Surrogate-model predictions for possibly hypothetical materials (not calculations):

Calculations on a PbSn0.75Ti0.25O3/PbZrO3 heterostructure on Sr0.5Ca0.5GeO3(001) with an ML model of a dielectric-dependent hybrid + spin-orbit coupling (remark: this method failed a lab check) yield a hole barrier from the first layer into the second of -0.17 eV.
With ML-r²SCAN+rVV10, we obtain for 1L-α-In2Se3 (octahedral In down)/Os(0001) a unrelaxed work of separation of 2.54 J/m².